# Estimates from a network trained on simulations for possibly hypothetical materials (not calculations)

CaIr2GaGe [P4/nmm] was studied in ML-r²SCAN (remark: probably metallic, and in good metals electrons carry most of the heat), where its minimum lattice thermal conductivity κ_min equals 0.715 W/mK. Within ML-r²SCAN, ScMn3Se6 [R-3] (remark: probably metallic, and in good metals electrons carry most of the heat) is found to have a minimum lattice thermal conductivity κ_min of 0.569 W/mK. trigonal BaCdHg₂(BO₃)₂F₂ [P3̄] was studied in ML-r²SCAN, where its minimum lattice thermal conductivity κ_min equals 0.804 W/mK. hexagonal VCrCo₆ [P6̄m2] was studied in ML-r²SCAN (remark: probably metallic, and in good metals electrons carry most of the heat), where its minimum lattice thermal conductivity κ_min equals 1.53 W/mK. Within ML-r²SCAN, tetragonal Zr₁₀NiTiSb₄ [I422] (remark: probably metallic, and in good metals electrons carry most of the heat) is found to have a minimum lattice thermal conductivity κ_min of 0.779 W/mK. monoclinic CaIn₂Si₂O₈ [P2₁/c] was studied in ML-r²SCAN, where its minimum lattice thermal conductivity κ_min equals 1.04 W/mK. Within ML-r2SCAN+rVV10, Ca3PTe [P21/m] (remark: probably metallic, and in good metals electrons carry most of the heat) is found to have a minimum lattice thermal conductivity κ_min of 0.588 W/mK. ZnNiGe2O6 [C2/c] was studied in ML-r2SCAN+U, where its minimum lattice thermal conductivity κ_min equals 1.40 W/mK. rhombohedral Ba₃MnGa₈ [R3m] was studied in ML-r²SCAN (remark: probably metallic, and in good metals electrons carry most of the heat), where its minimum lattice thermal conductivity κ_min equals 0.533 W/mK. tetragonal Y₆Sc₃B₂Ir₃C₄ [P4/nmm] was studied in ML-r²SCAN (remark: probably metallic, and in good metals electrons carry most of the heat), where its minimum lattice thermal conductivity κ_min equals 0.96 W/mK. monoclinic Li₂InSe₃ [Cc] was studied in ML-r2SCAN+rVV10, where its minimum lattice thermal conductivity κ_min equals 0.423 W/mK. Within ML-r²SCAN, monoclinic Sr₈In₇Sn₂Ge₄Ir₂ [Pm] (remark: probably metallic, and in good metals electrons carry most of the heat) is found to have a minimum lattice thermal conductivity κ_min of 0.492 W/mK. cubic RuRhGa₂ [Fm3̄m] was studied in ML-r²SCAN (remark: probably metallic, and in good metals electrons carry most of the heat), where its minimum lattice thermal conductivity κ_min equals 1.20 W/mK. trigonal ordered Hf₀.₂Ti₀.₈O₂ [P3̄m1] was studied in ML-r2SCAN+rVV10, where its minimum lattice thermal conductivity κ_min equals 1.67 W/mK. Cu4MgGa [F-43m] was studied in ML-r²SCAN (remark: probably metallic, and in good metals electrons carry most of the heat), where its minimum lattice thermal conductivity κ_min equals 0.92 W/mK. Within ML-r²SCAN, orthorhombic LaO₃Al₂ [Cmmm] (remark: probably metallic, and in good metals electrons carry most of the heat) is found to have a minimum lattice thermal conductivity κ_min of 1.41 W/mK.